crystal; space group; method; estimated band gap [eV]
SZn2Si; P6_3/mmc, No. 194; ML-HSE06; 0.00
Rb2YGaCl6; R-3, No. 148; ML-HSE06; 4.50